At the ML-r²SCAN level, crystalline Ti3PbN4/a-ZrO2 (remark: a learned potential made the glass) shows a work per unit area to separate the interface without relaxation of 1.77 J/m².
At the ML-r²SCAN level, Tl3La/a-SiO2 (remark: a learned potential made the glass) shows a work per unit area to separate the interface without relaxation of 0.77 J/m².
At the ML-r²SCAN level, AlBe/a-ZrO2 (remark: a learned potential made the glass) shows a work per unit area to separate the interface without relaxation of 2.55 J/m².
According to ML-r²SCAN, TiIr on amorphous HfSiO4 (remark: a learned potential made the glass) has a work per unit area to separate the interface without relaxation of 2.28 J/m².
At the ML-r²SCAN level, AlCa/a-HfO2, interfacial oxygen 7 nm⁻² (remark: a learned potential made the glass) shows a work per unit area to separate the interface without relaxation of 3.00 J/m².
According to ML-r²SCAN, largely disordered OsPt/a-HfO2 (remark: a learned potential made the glass) has a work per unit area to separate the interface without relaxation of 1.80 J/m².
According to ML-r²SCAN, Ni3Mo/a-ZrO2 (remark: a learned potential made the glass) has a work per unit area to separate the interface without relaxation of 2.06 J/m².
According to ML-r²SCAN, crystalline Nb3Al on amorphous ZrO2 (remark: a learned potential made the glass) has a work per unit area to separate the interface without relaxation of 3.10 J/m².
At the ML-r²SCAN level, Sn3Hf/a-ZrO2, interfacial oxygen 2 nm⁻² (remark: a learned potential made the glass) shows a work per unit area to separate the interface without relaxation of 2.49 J/m².
At the ML-r²SCAN level, Mo3Ta on amorphous HfO2 with 4.5 O/nm² between them (remark: a learned potential made the glass) shows a work per unit area to separate the interface without relaxation of 3.18 J/m².
At the ML-r²SCAN level, Ru3Fe/a-HfSiO4 (remark: a learned potential made the glass) shows a work per unit area to separate the interface without relaxation of 1.13 J/m².
At the ML-r²SCAN level, MgRu on amorphous HfO2 (remark: a learned potential made the glass) shows a work per unit area to separate the interface without relaxation of 2.18 J/m².
At the ML-r²SCAN level, crystalline PtC/a-HfO2, interfacial oxygen 2 nm⁻² (remark: a learned potential made the glass) shows a work per unit area to separate the interface without relaxation of 2.72 J/m².
According to ML-r²SCAN, HfTa on amorphous HfO2 (remark: a learned potential made the glass) has a work per unit area to separate the interface without relaxation of 3.74 J/m².
At the ML-r²SCAN level, Sr3Tl/a-HfO2 (remark: a learned potential made the glass) shows a work per unit area to separate the interface without relaxation of 2.46 J/m².
At the ML-r²SCAN level, LaTa/a-Al2O3 (remark: a learned potential made the glass) shows a work per unit area to separate the interface without relaxation of 2.66 J/m².
At the ML-r²SCAN level, NbTc/a-ZrO2 (remark: a learned potential made the glass) shows a work per unit area to separate the interface without relaxation of 3.13 J/m².
At the ML-r²SCAN level, largely disordered Pb3Ir/a-HfSiO4 (remark: a learned potential made the glass) shows a work per unit area to separate the interface without relaxation of 0.28 J/m².
At the ML-r²SCAN level, crystalline Tc3WC4/a-HfSiO4 (remark: a learned potential made the glass) shows a work per unit area to separate the interface without relaxation of 0.81 J/m².
According to ML-r²SCAN, crystalline W3Al/a-ZrO2 (remark: a learned potential made the glass) has a work per unit area to separate the interface without relaxation of 3.10 J/m².
According to ML-r²SCAN, crystalline IrC/a-ZrO2, interfacial oxygen 7 nm⁻² (remark: a learned potential made the glass) has a work per unit area to separate the interface without relaxation of 2.70 J/m².
According to ML-r²SCAN, largely disordered La3Cr/a-Al2O3, interfacial oxygen 2 nm⁻² (remark: a learned potential made the glass) has a work per unit area to separate the interface without relaxation of 3.61 J/m².
At the ML-r²SCAN level, crystalline Mo3Ta/a-Al2O3 (remark: a learned potential made the glass) shows a work per unit area to separate the interface without relaxation of 2.44 J/m².
At the ML-r²SCAN level, Re3V on amorphous HfSiO4 (remark: a learned potential made the glass) shows a work per unit area to separate the interface without relaxation of 1.86 J/m².